Approximate values from a learned model for materials that may not exist (not simulated directly)

Q: What does ML-hybrid DFT (HSE06) give for C10H5Ag2N3O4 [Cc]?
A: The estimated band gap including spin-orbit coupling is 3.1 eV.

Task: estimate the ML-DFT (r2SCAN) result for triclinic Pd13Mn2 [P-1, triclinic].
Answer: estimated band gap including spin-orbit coupling 0.0 eV

Task: estimate the ML-r²SCAN+rVV10 result for monoclinic Cs3NpPu2Te6 [C2/m, monoclinic].
Answer: estimated band gap including spin-orbit coupling 0.4 eV

Task: estimate the ML-DFT (r2SCAN) result for Hf12Sc6In15CuAg2 [Cmmm].
Answer: estimated band gap including spin-orbit coupling 0.0 eV